crystal, symmetry, functional, remark, maximum zone-center phonon frequency (no LO-TO splitting) [cm^-1]
FeTiO3, R-3, ML-r²SCAN, without LO-TO splitting, 667
Mg2ThTe4, Pnma, ML-r²SCAN, without LO-TO splitting, 246
BaRh3C, Pm-3m, ML-r²SCAN, without LO-TO splitting, 420
BaCu4PtO4, I41/amd, ML-PBE0, without LO-TO splitting, 699
LaCo2TeC, Cmcm, ML-r²SCAN, without LO-TO splitting, 833
Mg2SiO4, Pnma, ML-r²SCAN, without LO-TO splitting, 987
Al4SiAs2Te, I-4, ML-r²SCAN, without LO-TO splitting, 433
Li4Mg3Si2N6, C2/m, ML-r²SCAN, without LO-TO splitting, 910
ScTaO4, P2/c, ML-r²SCAN, without LO-TO splitting, 827
SrZn4Se5, C2/c, ML-r2SCAN+rVV10, without LO-TO splitting, 249
BaSr2Zn4Ga2, Imma, ML-r²SCAN, without LO-TO splitting, 203
NbSi, P4/mmm, ML-r²SCAN, without LO-TO splitting, 312
Cs2HgGeTe4, I-42m, ML-r2SCANh, without LO-TO splitting, 221
Mg2CaBN3, P63/mmc, ML-r²SCAN, without LO-TO splitting, 1799
InC, Pm-3m, ML-r²SCAN, without LO-TO splitting, 933
Ba3MgIrS6, C2/c, ML-r²SCAN, without LO-TO splitting, 353